{"compound": "VNi2Ga/CdTe(110) stack", "method": "ML-r2SCAN with HSE06 band edges", "remark": "this method failed a lab check", "n-type SBH [eV]": 0.0}
{"compound": "Sc2Pt/AlGaN2(000-1) stack", "method": "ML-r2SCAN with HSE06 band edges", "remark": "this method failed a lab check", "n-type SBH [eV]": 1.6}
{"compound": "α-FeSi2/3C-SiC(100) stack", "method": "ML-r2SCAN with HSE06 band edges", "remark": "this method failed a lab check", "n-type SBH [eV]": 0.4}
{"compound": "NbH2/AlN(0001) stack", "method": "ML-r2SCAN with HSE06 band edges", "remark": "this method failed a lab check", "n-type SBH [eV]": 1.8}
{"compound": "Nb3Te/ZnTe(001) stack", "method": "ML-r2SCAN with HSE06 band edges", "remark": "this method failed a lab check", "n-type SBH [eV]": 1.3}
{"compound": "ScAg4/H-terminated diamond(100) stack", "method": "ML-r2SCAN with HSE06 band edges", "remark": "this method failed a lab check", "n-type SBH [eV]": 4.7}
{"compound": "TaCr2/ZnO(000-1) stack", "method": "ML-r2SCAN with HSE06 band edges", "remark": "this method failed a lab check", "n-type SBH [eV]": 0.3}
{"compound": "Rh2Sn/CdZnTe2(110) stack", "method": "ML-r2SCAN with HSE06 band edges", "remark": "this method failed a lab check", "n-type SBH [eV]": 0.7}
{"compound": "NiZn/SiGe(110) stack", "method": "ML-r2SCAN with HSE06 band edges", "remark": "this method failed a lab check", "n-type SBH [eV]": 0.6}
{"compound": "HfZn2/Si(111) stack, with segregated Ga", "method": "ML-r2SCAN with HSE06 band edges", "remark": "this method failed a lab check", "n-type SBH [eV]": 0.5}
{"compound": "Nb3Te4/Si(100) stack, with segregated S", "method": "ML-r2SCAN with HSE06 band edges", "remark": "this method failed a lab check", "n-type SBH [eV]": 0.4}
{"compound": "Ag3Sb/β-Ga2O3(100) stack", "method": "ML-r2SCAN with HSE06 band edges", "remark": "this method failed a lab check", "n-type SBH [eV]": 0.7}
{"compound": "Sn4As3 on AlGaN2(10-10)", "method": "ML-r2SCAN with HSE06 band edges", "remark": "this method failed a lab check", "n-type SBH [eV]": 1.7}
{"compound": "Mo2B/CdTe(001) stack", "method": "ML-r2SCAN with HSE06 band edges", "remark": "this method failed a lab check", "n-type SBH [eV]": 0.5}
{"compound": "MnCoSi/AlN(000-1) stack", "method": "ML-r2SCAN with HSE06 band edges", "remark": "this method failed a lab check", "n-type SBH [eV]": 2.8}
{"compound": "Co on H-terminated diamond(001)", "method": "ML-r2SCAN with HSE06 band edges", "remark": "this method failed a lab check", "n-type SBH [eV]": 4.9}
{"compound": "CoSn2/6H-SiC(000-1) stack", "method": "ML-r2SCAN with HSE06 band edges", "remark": "this method failed a lab check", "n-type SBH [eV]": 1.4}
{"compound": "VSn2/AlGaN2(000-1) stack", "method": "ML-r2SCAN with HSE06 band edges", "remark": "this method failed a lab check", "n-type SBH [eV]": 2.5}
{"compound": "ErSi/6H-SiC(0001) stack", "method": "ML-r2SCAN with HSE06 band edges", "remark": "this method failed a lab check; 4f levels left out", "n-type SBH [eV]": 0.9}
{"compound": "TiNi3/SiGe(110) stack", "method": "ML-r2SCAN with HSE06 band edges", "remark": "this method failed a lab check", "n-type SBH [eV]": 0.6}
{"compound": "V2C/c-BN(110) stack", "method": "ML-r2SCAN with HSE06 band edges", "remark": "this method failed a lab check", "n-type SBH [eV]": 3.0}
{"compound": "HfAl3/In2AsP(110) stack", "method": "ML-r2SCAN with HSE06 band edges", "remark": "this method failed a lab check", "n-type SBH [eV]": -0.1}
{"compound": "Au2Ga/AlP(001) stack", "method": "ML-r2SCAN with HSE06 band edges", "remark": "this method failed a lab check", "n-type SBH [eV]": 0.9}
{"compound": "W/ZnO(000-1) stack", "method": "ML-r2SCAN with HSE06 band edges", "remark": "this method failed a lab check", "n-type SBH [eV]": 0.2}